Surrogate-model predictions

When I migration by the vacancy mechanism in SiC (F-43m) (3C, on Si's site, paired with a vacancy of Si, charge +1) is calculated with estimated HSE06, the migration energy is 6.26 eV. When the -1 state of H atom at an interstitial site in LiTaO3 (R3c) (rhombohedral) is calculated with surrogate HSE06, the energy barrier for diffusion (excluding formation) is 0.72 eV. When Ni migration by the interstitial mechanism in AlAs (F-43m) (zinc-blende, charge +1) is calculated with ML-estimated r2SCAN, the rate-limiting migration barrier is 0.31 eV. We ran estimated r2SCAN on Si substituting Ga and migrating via a Ga vacancy carrying total charge -2 in zinc-blende GaSb and found that its migration barrier is 1.86 eV. We ran estimated r2SCAN on Br on interstitial sites carrying total charge -1 in BN (F-43m) (zinc-blende) and found that its migration barrier is 2.69 eV. We ran ML-predicted r2SCAN on La_int^+3 in WSe2 (P63/mmc) (bulk 2H) and found that its migration barrier is 1.71 eV. When P migration by the interstitial mechanism in HfO2 (Pca21) (polar orthorhombic, charge +1) is calculated with ML-estimated r2SCAN, the rate-limiting migration barrier is 1.12 eV. When Fe migration by the interstitial mechanism in Ge (Fd-3m) (diamond-cubic, charge +3) is calculated with ML-HSE06, the migration barrier is 0.71 eV. We ran ML-predicted HSE06 on Co atom at an interstitial site [+2] in Al2O3 (θ-phase) and found that its hopping barrier for long-range diffusion is 0.46 eV. We ran estimated r2SCAN on Pd_i in charge state +2 in orthorhombic Si2N2O and found that its migration barrier is 0.67 eV. When P(Ni) diffusing via V(Ni) in fcc Ni is calculated with ML-r2SCAN, the rate-limiting migration barrier is 1.19 eV. When Mo(i)(+2) in zinc-blende ZnSe is calculated with estimated r2SCAN, the migration barrier is 1.09 eV.